Surrogate-model predictions for possibly hypothetical materials

formula  symmetry  theory  resistivity × MFP, worst axis [×10⁻¹⁶ Ω m²]
tetragonal In5 Ir1 Yb1  No. 123  ML-r2SCAN  22.4